ML-r2SCAN+rVV10 gives K₄Ta₉Sb₂As₃ (R3̄m) an E_form of -0.32 eV atom⁻¹.